Approximate values from a learned model for real and hypothetical materials (not calculations)

ML-r2SCAN+rVV10 run on monolayer antimonene on Ca2N finished: rigid work of separation = 1.77 J/m^2
ML-r2SCAN+rVV10 run on monolayer SnO on Au(111) finished: rigid work of separation = 1.12 J/m^2
ML-r2SCAN+rVV10 run on ML HfSe₂ supported on Mo (110) finished: rigid work of separation = 1.57 J/m^2
ML-r2SCAN+rVV10 run on ML WSSe (S side down) supported on Ti₂CCl₂ finished: rigid work of separation = 0.29 J/m^2
ML-r2SCAN+rVV10 run on ML PtS₂ supported on ZrSiTe finished: rigid work of separation = 0.27 J/m^2
ML-r2SCAN+rVV10 run on ML HfS₂ supported on Zr (101̄0) finished: rigid work of separation = 2.88 J/m^2
ML-r2SCAN+rVV10 run on monolayer ZrS2 on TaS2 finished: rigid work of separation = 0.26 J/m^2
ML-r2SCAN+rVV10 run on ML GaSe supported on As (0001) finished: rigid work of separation = 0.24 J/m^2